# Surrogate-model predictions for real and hypothetical materials (not calculations)

[ML-HSE06+SOC] AlAs0.5625Sb0.4375/In0.5625Ga0.4375As0.8125Sb0.1875, coherently strained to (001)-oriented GaP0.0625Sb0.9375 (remark: this method failed a lab check): Ev(first layer) - Ev(second layer) = -0.24 eV
[ML-HSE06+SOC] Mg0.3125Zn0.6875O/GaN on AlN(0001) (remark: this method failed a lab check): Ev(first layer) - Ev(second layer) = -0.21 eV
[ML-HSE06+SOC] In0.75Al0.25As/AlAs0.5Sb0.5, coherently strained to (001)-oriented In0.75Al0.25As (remark: this method failed a lab check): Ev(first layer) - Ev(second layer) = -0.09 eV
[ML-HSE06+SOC] ZnSe/Si0.78125Ge0.21875 on GaAs(001) (remark: this method failed a lab check): Ev(first layer) - Ev(second layer) = -0.93 eV
[ML-HSE06+SOC] In0.625Al0.375As0.9375Sb0.0625/GaAs0.5Sb0.5 on GaSb(001) (remark: this method failed a lab check): Ev(first layer) - Ev(second layer) = -0.48 eV
[ML-HSE06+SOC] AlAs/MgSe, coherently strained to (110)-oriented Zn0.25Mg0.75S (remark: this method failed a lab check): Ev(first layer) - Ev(second layer) = 1.45 eV
[ML-HSE06+SOC] AlP/In0.5Al0.5As0.0625P0.9375, coherently strained to (001)-oriented GaSb (remark: this method failed a lab check): Ev(first layer) - Ev(second layer) = -0.03 eV
[ML-HSE06+SOC] In0.6875Ga0.3125P/Hg0.3125Cd0.6875S on GaAs(001) (remark: this method failed a lab check): Ev(first layer) - Ev(second layer) = 0.58 eV
[ML-HSE06+SOC] In0.25Ga0.75As0.25Sb0.75/Hg0.5Cd0.5Se0.625Te0.375, coherently strained to (001)-oriented CdS0.4375Te0.5625 (remark: this method failed a lab check): Ev(first layer) - Ev(second layer) = 0.60 eV
[ML-HSE06+SOC] Cd0.375Mg0.625S0.0625Te0.9375/Cd0.75Mg0.25Te on CdTe(001) (remark: this method failed a lab check): Ev(first layer) - Ev(second layer) = -0.23 eV
[ML-HSE06+SOC] Hg0.4375Mg0.5625S/AlP, coherently strained to (001)-oriented GaP (remark: this method failed a lab check): Ev(first layer) - Ev(second layer) = -0.37 eV
[ML-HSE06+SOC] ZnSe/MgS0.9375Se0.0625, coherently strained to (001)-oriented Si0.875Sn0.125 (remark: this method failed a lab check): Ev(first layer) - Ev(second layer) = 1.47 eV
[ML-HSE06+SOC] Si0.03125Ge0.96875/Si0.40625Ge0.59375, coherently strained to (001)-oriented Ge0.96875Sn0.03125 (remark: this method failed a lab check): Ev(first layer) - Ev(second layer) = 0.20 eV
[ML-HSE06+SOC] GaAs/AlAs0.375Sb0.625 on GaAs(110) (remark: this method failed a lab check): Ev(first layer) - Ev(second layer) = -0.42 eV
[ML-HSE06+SOC] Si0.125Ge0.875/Si0.28125Ge0.71875, coherently strained to (001)-oriented Si0.5Ge0.5 (remark: this method failed a lab check): Ev(first layer) - Ev(second layer) = 0.17 eV
[ML-HSE06+SOC] Al0.6875Ga0.3125P/In0.5625Al0.4375P, coherently strained to (001)-oriented GaAs0.5P0.5 (remark: this method failed a lab check): Ev(first layer) - Ev(second layer) = -0.20 eV
[ML-HSE06+SOC] Al0.3125Ga0.6875P/Al0.25Ga0.75P, coherently strained to (110)-oriented AlAs0.1875P0.8125 (remark: this method failed a lab check): Ev(first layer) - Ev(second layer) = -0.04 eV
[ML-HSE06+SOC] In0.875Ga0.125As0.75Sb0.25/In0.9375Ga0.0625As, coherently strained to (001)-oriented InP (remark: this method failed a lab check): Ev(first layer) - Ev(second layer) = 0.32 eV
[ML-HSE06+SOC] Zn0.75Cd0.25S0.5Te0.5/Cd0.125Mg0.875Se on GaAs0.5625P0.4375(001) (remark: this method failed a lab check): Ev(first layer) - Ev(second layer) = 1.21 eV
[ML-HSE06+SOC] Hg0.1875Zn0.8125Se/In0.0625Al0.1875Ga0.75As0.5P0.5 on GaAs(110) (remark: this method failed a lab check): Ev(first layer) - Ev(second layer) = -0.36 eV
[ML-HSE06+SOC] In0.75Al0.25As0.375Sb0.625/In0.5625Al0.4375Sb on In0.25Al0.75Sb(001) (remark: this method failed a lab check): Ev(first layer) - Ev(second layer) = -0.13 eV
[ML-HSE06+SOC] Si0.0625Ge0.9375/Si0.03125Ge0.96875, coherently strained to (001)-oriented Ge (remark: this method failed a lab check): Ev(first layer) - Ev(second layer) = -0.02 eV
[ML-HSE06+SOC] Al0.25Ga0.75As/CdS, coherently strained to (001)-oriented ZnTe (remark: this method failed a lab check): Ev(first layer) - Ev(second layer) = 1.36 eV
[ML-HSE06+SOC] AlAs/In0.1875Ga0.8125N, coherently strained to (0001)-oriented GaN (remark: this method failed a lab check): Ev(first layer) - Ev(second layer) = 0.23 eV
[ML-HSE06+SOC] In0.5Al0.5As/InAs on GaSb(001) (remark: this method failed a lab check): Ev(first layer) - Ev(second layer) = -0.10 eV
[ML-HSE06+SOC] GaSb/In0.3125Al0.25Ga0.4375As0.3125Sb0.6875, coherently strained to (001)-oriented InP (remark: this method failed a lab check): Ev(first layer) - Ev(second layer) = 0.27 eV
[ML-HSE06+SOC] GaAs/AlAs0.5625P0.4375, coherently strained to (001)-oriented InP (remark: this method failed a lab check): Ev(first layer) - Ev(second layer) = 0.66 eV
[ML-HSE06+SOC] MgS0.5625Se0.4375/ZnSe0.5Te0.5, coherently strained to (110)-oriented InP (remark: this method failed a lab check): Ev(first layer) - Ev(second layer) = -1.62 eV
[ML-HSE06+SOC] MgSe/Mg0.1875Zn0.8125O on ZnO(0001) (remark: this method failed a lab check): Ev(first layer) - Ev(second layer) = -0.41 eV
[ML-HSE06+SOC] In0.5625Al0.1875Ga0.25Sb/InSb, coherently strained to (110)-oriented MgTe (remark: this method failed a lab check): Ev(first layer) - Ev(second layer) = -0.17 eV
[ML-HSE06+SOC] In0.75Al0.25P/AlAs0.25Sb0.75 on Zn0.5Cd0.5Se(001) (remark: this method failed a lab check): Ev(first layer) - Ev(second layer) = -0.85 eV
[ML-HSE06+SOC] GaAs0.3125Sb0.6875/In0.6875Ga0.3125P0.5Sb0.5, coherently strained to (110)-oriented InAs (remark: this method failed a lab check): Ev(first layer) - Ev(second layer) = 0.30 eV